Neural-network predictions for known or invented materials (not first-principles results)

CaSnTiO5 [C2/c] was studied in ML-r²SCAN, where its hole Fröhlich coupling constant equals 5. Within ML-r²SCAN, tetragonal PtRuZr₂As₂ [I-42d] is found to have a hole Fröhlich coupling constant of 0.4. monoclinic K₃Cs₃Ge₃Te₉As₄ [P2₁/c] was studied in ML-r²SCAN+rVV10 and r²SCAN, where its hole Fröhlich coupling constant equals 2.1. LuOF [R-3m] was studied in ML-r²SCAN, where its hole Fröhlich coupling constant equals 7. triclinic trifluorophosphine oxide [P-1] was studied in ML-r²SCAN+rVV10 and r²SCAN, where its hole Fröhlich coupling constant equals 10. CdSnAs2 [I-42d] was studied in ML-r²SCAN, where its hole Fröhlich coupling constant equals 0.13. monoclinic SPt [P2₁/c] was studied in ML-r²SCAN+rVV10 and r²SCAN, where its hole Fröhlich coupling constant equals 0.09. YAgSeO [P3m1] was studied in ML-r²SCAN, where its hole Fröhlich coupling constant equals 1.8. rhombohedral W₂Sr₃O₉ [R-3c] was studied in ML-r²SCAN, where its hole Fröhlich coupling constant equals 6. Within ML-r²SCAN, YAgS2 [P-421m] is found to have a hole Fröhlich coupling constant of 1.4. Within ML-r²SCAN, Y2SeS2 [Immm] is found to have a hole Fröhlich coupling constant of 1.6. triclinic Ca₁₁As₄Se₅ [P-1] was studied in ML-r²SCAN, where its hole Fröhlich coupling constant equals 2.1. orthorhombic CdAg₂GeS₄ [Pna2₁] was studied in ML-r²SCAN, where its hole Fröhlich coupling constant equals 1.2. Within ML-r²SCAN+rVV10 and r²SCAN, tetragonal HfPb₁₅O₁₇ [P4/nmm] is found to have a hole Fröhlich coupling constant of 2.4. Within ML-r²SCAN, tetragonal V₃Zn₂AgSr₂O₁₂ [I4₁/acd] is found to have a hole Fröhlich coupling constant of 8. MnSeO4 [Pmn21] was studied in ML-r²SCAN, where its hole Fröhlich coupling constant equals 7.